| formula | symmetry | functional | result |
|---|---|---|---|
| Ta6RhIr | Pm-3 | ML-r²SCAN, quasi-harmonic to first order | mean linear thermal expansion at 300 K by r2SCAN 5 10⁻⁶/K |
| C₈H₃BrO₄Zn | P2₁/c, No. 14 | ML-r²SCAN, quasi-harmonic to first order | mean linear thermal expansion at 300 K by r2SCAN 17 10⁻⁶/K |
| CrTaN₂ | R3̄m, No. 166 | ML-r²SCAN, quasi-harmonic to first order | mean linear thermal expansion at 300 K by r2SCAN 6 10⁻⁶/K |
| Mg3HgS4 | P-43m | ML-r²SCAN+rVV10 | mean linear thermal expansion at 300 K 5 ppm/K |
| MnPtO₂ | Pm3̄m, No. 221 | ML-DFT-r2SCAN | mean linear thermal expansion at 300 K 7 ppm/K |
| Ba₃Y₂Cu₂GeO₁₀ | C2/m, No. 12 | ML-DFT-r2SCAN | mean linear thermal expansion at 300 K 11 ppm/K |
| MgSnP₂ | I4̄2d, No. 122 | ML-r²SCAN, quasi-harmonic to first order | mean linear thermal expansion at 300 K by r2SCAN 4 10⁻⁶/K |
| Hg2TeSe | P-4m2 | ML-r²SCAN+rVV10 | mean linear thermal expansion at 300 K 5 ppm/K |